At the ML-r²SCAN level, amorphous SiO₂-CaO (molar ratio 55:45) (remark: a learned potential made the glass) shows a static dielectric constant of 8.2. According to ML-r²SCAN, amorphous Zr59Sc17La14Ta10 oxide (remark: a learned potential made the glass) has a static dielectric constant of 23.5. According to ML-r²SCAN, amorphous In₂O₃-MgO-WO₃-SnO₂ (molar ratio 27.4:39.5:19.1:14) (remark: a learned potential made the glass) has a static dielectric constant of 15.1. According to ML-r²SCAN, amorphous Hf₀.₅₇Si₀.₄₃O₀.₃N₁.₁₃ (remark: a learned potential made the glass) has a static dielectric constant of 17.7. According to ML-r²SCAN, amorphous Si₀.₇H₀.₃ (mass density 1.960 g cm⁻³) (remark: a learned potential made the glass) has a static dielectric constant of 11.4. According to ML-r²SCAN, amorphous Si65Al35 oxynitride with 50% N (remark: a learned potential made the glass) has a static dielectric constant of 7.7. According to ML-r²SCAN, amorphous TiO₂-SiO₂-ZrO₂ (31 mol% SiO₂ and 29 mol% ZrO₂, balance TiO₂) (remark: a learned potential made the glass) has a static dielectric constant of 15.2. At the ML-r²SCAN level, amorphous Sr51Ti49 oxide (remark: a learned potential made the glass) shows a static dielectric constant of 15.8. At the ML-r²SCAN level, amorphous Te89Mg11 oxide (remark: a learned potential made the glass) shows a static dielectric constant of 21.4. According to ML-r²SCAN, amorphous Te₄₉Se₃₄Ge₁₇ (remark: a learned potential made the glass) has a static dielectric constant of 18.1. According to ML-r²SCAN, amorphous Si59H41 at 2.362 g/cm³ (remark: a learned potential made the glass) has a static dielectric constant of 14.1. According to ML-r²SCAN, amorphous Si₀.₆Y₀.₄O₀.₇₂N₀.₇₂ (remark: a learned potential made the glass) has a static dielectric constant of 12.8.